Machine-learning estimates, not calculations

compound  space group  case  functional  remark  result
4H-SiC  P63mc  As-for-C substitution paired with a N-for-Si substitution  ML-predicted HSE06  shallow levels aren't counted  transition level above valence band (+1/0) 1.66 eV
wurtzite GaN  P63mc  Hf on Ga's site next to Zn on Ga's site  surrogate HSE06  -  binding energy (positive if they attract) (Hf_Ga(+1) + Zn_Ga(-1) → Hf_Ga–Zn_Ga(0)) 0.57 eV
Al2O3  R-3c  diffusion of Al-site Fe via Al vacancies, corundum, charge state -1  estimated HSE06  -  migration barrier 2.66 eV
SrTiO3  I4/mcm  As_i diffusion, tetragonal, charge state +5  surrogate HSE06  -  migration barrier 1.86 eV
C  Fd-3m  S on C's site next to interstitial Cr  ML-HSE06  -  binding energy (positive if they attract) (S_C(-1) + Cr_i(-1) → S_C–Cr_i(-2)) 3.27 eV
ferroelectric orthorhombic HfO2  -  F-for-O substitution paired with the vanadium interstitial  ML-estimated HSE06  shallow levels aren't counted  transition level above valence band (-3/-4) 5.85 eV
alpha-quartz SiO2  P3221  vacancy of Si next to interstitial Cu  ML-estimated HSE06  -  binding energy (positive if they attract) (v_Si(0) + Cu_i(+1) → v_Si–Cu_i(+1)) 2.71 eV
cubic BAs  F-43m  Br-for-As substitution paired with a B vacancy  ML-HSE06  -  binding energy (positive if they attract) (between neutral defects) 3.55 eV
GeO2  P3121  B_i diffusion, α-quartz, charge state +1  ML-r2SCAN  -  migration barrier 1.81 eV
zinc-blende SiGe  -  P-for-Ge substitution paired with a S-for-Si substitution, ordered alloy structure  ML-estimated HSE06  -  binding energy (positive if they attract) (P_Ge(+1) + S_Si(0) + e⁻ → P_Ge–S_Si(0)) 0.99 eV
ZrO2  P21/c  N_i diffusion, monoclinic, charge state -1  estimated r2SCAN  -  migration barrier 2.01 eV
β-Si3N4  -  Ag-for-Si substitution paired with a Br-for-N substitution  surrogate HSE06  -  binding energy (positive if they attract) (Ag_Si(0) + Br_N(+2) → Ag_Si–Br_N(+2)) 1.6 eV
GaAs  -  Cl interstitial paired with the F interstitial  ML-estimated HSE06  shallow levels aren't counted  transition level above valence band (0/-2) 1.09 eV
Sc2O3  Ia-3  Sb_i diffusion, bixbyite, charge state +3  ML-predicted r2SCAN  -  migration barrier 1.74 eV
HfZrO4  Pc  I-for-O substitution paired with a W-for-Hf substitution, ordered alloy structure  surrogate HSE06  shallow levels aren't counted  transition level above valence band (+5/+3) 0.7 eV
AlN  -  Na-for-Al substitution paired with a Nb-for-Al substitution  ML-predicted HSE06  -  binding energy (positive if they attract) (Na_Al(-2) + Nb_Al(0) → Na_Al–Nb_Al(-2)) 0.24 eV